Formula & Symmetry & Theory & Remark & Result \\
\hline
Ag$_{2}$HgSiS$_{4}$ & I$\bar{4}$2m & ML-hybrid DFT (HSE06) & - & high-frequency dielectric constant 6.1 \\
CsScHf$_{7}$O$_{16}$ & P1 & ML-r2SCANh & - & formation energy -3.7 eV atom⁻¹ \\
DyH$_{20}$C$_{7}$N$_{8}$O$_{12}$ & P$\bar{1}$ & ML-DFT (r2SCAN) & without LO-TO splitting & top zone-centre optical mode 3775 cm⁻¹ \\
a-B$_{0.6}$Y$_{0.4}$O$_{0.91}$N$_{0.39}$/InGaAs$_{2}$ gate stack & - & ML-r2SCAN with hybrid band edges & a learned potential made the glass; this method failed a lab check & conduction-band offset (insulator minus the semiconductor) 3.3 eV \\